Estimates for ideal, clean interfaces

B2 TiTc(110) with a hexagonal cadmium(10-10) overlayer by ML-r²SCAN+rVV10 → work of separation 2.5 J/m²
Td-WTe2(001) with a trigonal zirconium ditelluride (0001) overlayer by ML-r²SCAN+rVV10 → work of separation 0.3 J/m²
Pnma GaO2H(100) on Fm-3m CdO(100) by ML-r²SCAN+rVV10 → work of separation 0.7 J/m²
P63/mmc Ti2InN(10-10) on Pm-3m Ni3Si(110) by ML-r²SCAN+rVV10 → work of separation 2.9 J/m²
Fm-3m Ca(110) on Pnma LaRhO3(110) by ML-r²SCAN+rVV10 (remark: this method failed a lab check: work of separation) → work of separation 3.8 J/m²
P-6m2 LiPd(0001) on P21/m HfSe3(001) by ML-r²SCAN+rVV10 (remark: this method failed a lab check: work of separation) → work of separation 2 J/m²
rhombohedral CaSnF6(01-12) with a hexagonal silver cobalt oxide (0001) overlayer by ML-r²SCAN+rVV10 → work of separation 0.5 J/m²
cobalt aluminide (110) on a dititanium nitride (101) substrate by ML-r²SCAN+rVV10 (remark: this method has passed no lab check, and failed one on pairs that react) → work of separation 3.1 J/m²
tetragonal molybdenum dioxide (001) with a hexagonal tungsten mononitride (0001) overlayer by ML-r²SCAN+rVV10 → work of separation 3.7 J/m²
Co(0001) on Zr-ended CaZrO3(010) (orthorhombic perovskite structure) by ML-r²SCAN+rVV10 (remark: this method failed a lab check: a work of adhesion's change between two substrates) → work of separation 1.5 J/m²
orthorhombic magnesium silicon nitride (120) with a monoclinic bismuth vanadate (110) overlayer by ML-r²SCAN+rVV10 → work of separation 1.6 J/m²
I41md TaP(103) on I-42d SiO2(100) by ML-r²SCAN+rVV10 (remark: this method failed a lab check: work of separation) → work of separation 1.7 J/m²
P-3m1 Sb2Te(0001) on Im-3m Cr(100) by ML-r²SCAN+rVV10 → work of separation 1.8 J/m²
I4/mmm HfH2(112) on Fm-3m LuN(100) by ML-r²SCAN+rVV10 (remark: this method failed a lab check: work of separation) → work of separation 2.2 J/m²
Fm-3m ThN(100) on Pca21 HfO2(100) by ML-r²SCAN+rVV10 (remark: this method failed a lab check: work of separation) → work of separation 2.5 J/m²
rhombohedral Sr3P2O8(01-12) with a tetragonal CoPt(100) overlayer by ML-r²SCAN+rVV10 (remark: this method failed a lab check: work of separation) → work of separation 0.8 J/m²
Sb(0001) on TiO2(110) (brookite structure) by ML-r²SCAN+rVV10 (remark: this method failed a lab check: a work of adhesion's change between two substrates) → work of separation 0.3 J/m²
antifluorite dirhodium phosphide (111) with a bcc cesium(110) overlayer by ML-r²SCAN+rVV10 → work of separation 1.1 J/m²
gold(111) on a Pb-terminated lead titanate (100) substrate by ML-r²SCAN+rVV10 (remark: this method failed a lab check: a work of adhesion's change between two substrates) → work of separation 0.7 J/m²
R-3m CdCN2(01-12) on P4/nmm BiOBr(001) by ML-r²SCAN+rVV10 → work of separation 0.3 J/m²
cubic titanium nickel tin (110) with a cubic barium fluoride (110) overlayer by ML-r²SCAN+rVV10 → work of separation 1.1 J/m²
rhombohedral nickel chloride (0001) with a hexagonal neodymium oxide (0001) overlayer by ML-r²SCAN+rVV10 → work of separation 0.3 J/m²
tetragonal yttrium tetraboride (100) with an anti-ThCr2Si2-type Gd2BiO2(101) overlayer by ML-r²SCAN+rVV10 → work of separation 2.4 J/m²
orthorhombic perovskite SRO(100) with a bcc potassium(100) overlayer by ML-r²SCAN+rVV10 → work of separation 1.4 J/m²